A fitted model's guesses for known or invented materials (not first-principles results):

Sc8MnZn2 (C2/m), (001) surface by ML-DFT-r2SCAN → electron work function 3.26 eV
amorphous SiO2/HfO2 with a dipole layer of Cs oxide (3.6×10¹⁴ cations/cm²) by ML-DFT-r2SCAN (remark: a learned potential made the glass; this method failed a lab check; the HfO2 is largely crystalline) → gate threshold voltage shift -2.185 V